Within ML-DFT-r2SCAN, the (102) surface of HfSb2 (I4/mcm) is found to have a surface energy per unit area of 0.96 J m⁻².
Within ML-r2SCAN with hybrid band edges, SiMgO<sub>3</sub> deposited on GaN (remark: a learned potential made the glass; this method failed a lab check) is found to have a conduction band offset E<sub>c</sub>(SiMgO<sub>3</sub>) − E<sub>c</sub>(GaN) of 3.01 eV.
the LaTe/Si(110) contact was studied in ML-r2SCAN with HSE06 band edges (remark: this method failed a lab check), where its n-type barrier height equals 0.57 eV.
Within ML-DFT-r2SCAN, triclinic yttrium bismuth molybdenum oxide (Y<sub>6</sub>Bi<sub>17</sub>MoO<sub>36</sub>) (P1, no. 1) (remark: without LO-TO splitting) is found to have an ω<sub>max</sub>(Γ) of 659 cm^-1.
Within ML-r2SCAN+rVV10, a tetragonal YPO<sub>4</sub>(110)/tetragonal CdZnTe<sub>2</sub>(100) [zincblende (110)] stack (remark: this method failed a lab check) is found to have a work of separation per unit area of 0.34 J m⁻².
Within ML-DFT-HSE06, rhombohedral manganese tin fluoride (MnSnF<sub>6</sub>) (R-3, no. 148) is found to have an optical permittivity ε<sub>opt</sub> of 2.14.
Within ML-r2SCAN+rVV10, the (01-1) surface of triclinic BiLa<sub>3</sub>Sn<sub>6</sub> intermetallic (P-1, no. 2) is found to have a work function φ of 3.76 eV.
Within ML-DFT-r2SCAN, MgCdGe2Sb2P2 (P-1) is found to have an E<sub>f</sub> of -0.15 eV atom⁻¹.
Within ML-HSE06 with spin–orbit coupling, GaAs0.375P0.625/In0.125Al0.125Ga0.75As0.8125P0.1875 on GaAs0.375P0.625(110) (remark: this method failed a lab check) is found to have a valence band offset E<sub>v</sub>(GaAs<sub>0.375</sub>P<sub>0.625</sub>) − E<sub>v</sub>(In<sub>0.125</sub>Al<sub>0.125</sub>Ga<sub>0.75</sub>As<sub>0.8125</sub>P<sub>0.1875</sub>) of -0.34 eV.
Within ML-DFT-r2SCAN, Rh at infinite dilution in body-centered cubic Ti is found to have a ΔH<sub>sol</sub> (elemental solute reference) of -1.66 eV.
Within ML-r2SCAN with HSE06 band edges, C-site Si (Si<sub>C</sub>) in tetragonal calcium carbide (CaC<sub>2</sub>) (I4/mmm, no. 139) (remark: further charges may be stable) is found to have a (+1/0) thermodynamic transition level above the valence band edge of 1.84 eV.
Within ML-r2SCAN+rVV10, the (10-1) surface of InSb2O4Cl (C2/m) is found to have a surface energy per unit area of 0.50 J m⁻².